Estimated by a model fitted to DFT

## tetragonal MoSi2 (001)/tetragonal LaCuOS (001) stack
ML-r2SCAN+rVV10 results
remark: this method failed a lab check: work of separation
work of separation W_sep: 2.04 J/m²

## hexagonal Os (10-11)/tetragonal Sn (110) stack
ML-r2SCAN+rVV10 results
work of separation W_sep: 3.37 J/m²

## Pnma LaInO3(100) on R-3m NaInSe2(11-20)
ML-r2SCAN+rVV10 results
work of separation W_sep: 1.32 J/m²

## cubic Rh (110)/tetragonal YPO4 (100) stack
ML-r2SCAN+rVV10 results
remark: this method failed a lab check: work of separation
work of separation W_sep: 0.94 J/m²

## hexagonal CdSe (0001)A/cubic AlSb (111)B stack
ML-r2SCAN+rVV10 results
work of separation W_sep: 1.61 J/m²

## hexagonal C (0001)/tetragonal LaCuOSe (101) stack
ML-r2SCAN+rVV10 results
remark: this method failed a lab check: work of separation
work of separation W_sep: 0.36 J/m²

## cubic PtIn2 (111)/cubic CdSe (111)A stack
ML-r2SCAN+rVV10 results
remark: this method failed a lab check: work of separation
work of separation W_sep: 0.97 J/m²

## cubic LaPt2 (111)/cubic ScSe (100) stack
ML-r2SCAN+rVV10 results
work of separation W_sep: 1.46 J/m²

## hexagonal MgB2 (10-11)/trigonal La2O3 (01-11) stack
ML-r2SCAN+rVV10 results
remark: this method failed a lab check: work of separation
work of separation W_sep: 1.29 J/m²

## rhombohedral RbSmS2 (10-11)/rhombohedral RbErS2 (10-11) stack
ML-r2SCAN+rVV10 results
work of separation W_sep: 1.07 J/m²

## cubic Sc4C3 (110)/rhombohedral LaSb5O12 (10-14) stack
ML-r2SCAN+rVV10 results
work of separation W_sep: 3.54 J/m²

## cubic SrTl (110)/cubic VTc (100) stack
ML-r2SCAN+rVV10 results
work of separation W_sep: 2.39 J/m²

## tetragonal IrO2 (110)/tetragonal NbRu (101) stack
ML-r2SCAN+rVV10 results
work of separation W_sep: 4.55 J/m²

## monoclinic MoO2 (10-1)/tetragonal TiSb2 (110) stack
ML-r2SCAN+rVV10 results
work of separation W_sep: 2.31 J/m²

## orthorhombic BaPd (010)/tetragonal Nb5Te4 (110) stack
ML-r2SCAN+rVV10 results
work of separation W_sep: 0.81 J/m²

## cubic ZnSe (111)A/hexagonal PrBr3 (10-10) stack
ML-r2SCAN+rVV10 results
work of separation W_sep: 0.28 J/m²